Approximate values: calculated results with some random noise added.

Property: VBO (Al0.8125Ga0.1875N − AlN); system: the AlxGa1−xN (x = 0.8125)–AlN heterointerface on a (0001) AlN substrate (remark: this method failed a lab check: barrier for holes); approximate HSE06 with spin–orbit coupling value: 0.14 eV.
Question: For the In0.9375Ga0.0625As0.375P0.625–In0.6875Al0.125Ga0.1875As heterointerface on a (001) InP substrate, what is the VBO (In0.9375Ga0.0625As0.375P0.625 − In0.6875Al0.125Ga0.1875As) in approximate HSE06 with spin–orbit coupling? Answer: 0.11 eV.
For the VBO (PbSnO3 − PbZrO3) of PbSnO3/PbZrO3 on Ba0.5Pb0.5HfO3(001), approximate dielectric-dependent hybrid with spin–orbit coupling yields -0.33 eV.
System: In0.375Al0.4375Ga0.1875P/GaAs on GaAs(001); functional: approximate HSE06 with spin–orbit coupling; VBO (In0.375Al0.4375Ga0.1875P − GaAs): -0.77 eV.
In the case of the AlAs–In0.125Ga0.875P0.875Sb0.125 heterointerface on a (001) GaAs substrate, the VBO (AlAs − In0.125Ga0.875P0.875Sb0.125) from approximate HSE06 with spin–orbit coupling is about -0.65 eV.
When the AlxGa1−xSb (x = 0.8125)–AlAs1−xSbx (x = 0.9375) heterointerface on a (001) AlAs0.0625Sb0.9375 substrate is treated with approximate HSE06 with spin–orbit coupling, the VBO (Al0.8125Ga0.1875Sb − AlAs0.0625Sb0.9375) is about 0.22 eV.
For the AlxGa1−xSb (x = 0.6875)–InAs1−xSbx (x = 0.1875) heterointerface on a (001) InAs substrate, we find the approximate HSE06 with spin–orbit coupling VBO (Al0.6875Ga0.3125Sb − InAs0.8125Sb0.1875) to be about 0.4 eV.
Using approximate HSE06 with spin–orbit coupling, we find that the VBO (InP − In0.6875Al0.3125As0.625P0.375) for the InP–In0.6875Al0.3125As0.625P0.375 heterointerface on a (001) InP substrate is -0.19 eV.
